{"compound": "(001)-oriented lithium gallium ditelluride surface", "space_group": "#122", "method": "ML-r²SCAN+rVV10", "ionisation energy [eV]": 5.67}